ML-r2SCAN predicts that a-In2O3-HfO2-Nb2O5 (35.2 mol% In2O3 and 5.6 mol% Nb2O5, balance HfO2) (remark: a learned potential made the glass) has a static dielectric constant ε_0 of 18.4. ML-r2SCAN predicts that amorphous Hf35Zr28Si19Al18 oxide (remark: a learned potential made the glass) has a static dielectric constant ε_0 of 14.6. ML-r2SCAN gives amorphous Ni74Hf21Lu5 oxide (remark: a learned potential made the glass) a static dielectric constant ε_0 of 14.7. ML-r2SCAN predicts that a-ZnO-SnO2-SiO2 (35 mol% ZnO and 29 mol% SiO2, balance SnO2) (remark: a learned potential made the glass) has a static dielectric constant ε_0 of 10.7. ML-r2SCAN predicts that a-Hf0.85Zr0.12B0.03O0.93N0.7 (remark: a learned potential made the glass) has a static dielectric constant ε_0 of 24.7. ML-r2SCAN gives amorphous Zr54Al16La15Hf15 oxide (remark: a learned potential made the glass) a static dielectric constant ε_0 of 21.2. ML-r2SCAN predicts that amorphous Sc45Te27Se28 (remark: a learned potential made the glass) has a static dielectric constant ε_0 of 19.6. ML-r2SCAN gives a-SnO2-MgO-HfO2-SiO2 (24 mol% MgO, 18 mol% HfO2 and 12 mol% SiO2, balance SnO2) (remark: a learned potential made the glass) a static dielectric constant ε_0 of 13.3. ML-r2SCAN gives amorphous In48Sn34Ga18 oxide (remark: a learned potential made the glass) a static dielectric constant ε_0 of 15.0. ML-r2SCAN predicts that a-S39Ge25Se22Te14 (remark: a learned potential made the glass) has a static dielectric constant ε_0 of 8.1. ML-r2SCAN gives amorphous Al86B14 oxide (remark: a learned potential made the glass) a static dielectric constant ε_0 of 7.8. ML-r2SCAN gives amorphous Si70Al24Y6 oxynitride with 55% N (remark: a learned potential made the glass) a static dielectric constant ε_0 of 8.4.